Estimated by a model fitted to DFT

formula  symmetry  system  functional  remark  result
wurtzite GaN  -  Mn interstitial next to Mg replacing Ga  ML-hybrid DFT (HSE06)  shallow levels aren't counted  transition level above valence band (+2/+1) 1.25 eV
diamond (C)  -  Cu interstitial next to substitutional Au  surrogate hybrid DFT (HSE06)  shallow levels aren't counted  transition level above valence band (-1/-2) 4.16 eV
zircon (ZrSiO4)  -  Sn replacing Si next to Be replacing Zr  surrogate hybrid DFT (HSE06)  shallow levels aren't counted  transition level above valence band (0/-1) 1.31 eV
α-quartz SiO2  P3221  As on O's site next to interstitial O  estimated hybrid DFT (HSE06)  shallow levels aren't counted  transition level above valence band (+2/+1) 0.96 eV
zincblende Si0.5Ge0.5  F-43m  O interstitial next to S replacing Si, atomically ordered alloy  ML-estimated hybrid DFT (HSE06)  shallow levels aren't counted  transition level above valence band (+2/+1) 0.41 eV
β-Si3N4  -  C replacing N next to B replacing Si  ML-hybrid DFT (HSE06)  shallow levels aren't counted  transition level above valence band (+2/+1) 0.11 eV
C-type Y2O3  -  Fe interstitial next to Sc replacing Y  ML-predicted hybrid DFT (HSE06)  shallow levels aren't counted  transition level above valence band (+2/+1) 2.25 eV
wurtzite AlN  P63mc  Mg on Al's site next to interstitial vanadium (V, which isn't a vacancy)  ML-hybrid DFT (HSE06)  shallow levels aren't counted  transition level above valence band (0/-1) 4.8 eV
zincblende CdTe  -  Cl replacing Te next to C replacing Te  ML-hybrid DFT (HSE06)  shallow levels aren't counted  transition level above valence band (+1/-1) 0.29 eV
baddeleyite-type HfO2  -  O self-interstitial next to Ba replacing Hf  ML-predicted hybrid DFT (HSE06)  shallow levels aren't counted  transition level above valence band (-2/-4) 2.95 eV
4H-SiC  -  Ge replacing C next to Ga replacing C  ML-predicted hybrid DFT (HSE06)  shallow levels aren't counted  transition level above valence band (+1/0) 0.97 eV
zinc-blende GaP  F-43m  Se on P's site next to W on Ga's site  ML-predicted hybrid DFT (HSE06)  shallow levels aren't counted  transition level above valence band (+2/+1) 0.95 eV
InGaZnO4  P2/m  Fe interstitial next to Nb replacing In, atomically ordered alloy  ML-predicted hybrid DFT (HSE06)  shallow levels aren't counted  transition level above valence band (+4/+3) 1.23 eV
HfZrO4  Pc  F on O's site next to interstitial Be, an ordered alloy  surrogate hybrid DFT (HSE06)  shallow levels aren't counted  transition level above valence band (+1/-1) 4.92 eV
zincblende ZnTe  -  Se replacing Te next to Cl replacing Te  ML-hybrid DFT (HSE06)  shallow levels aren't counted  transition level above valence band (+1/-1) 1.76 eV
Si2N2O  Cmc21  Sr on Si's site next to W on Si's site  surrogate hybrid DFT (HSE06)  shallow levels aren't counted  transition level above valence band (+2/+1) 0.77 eV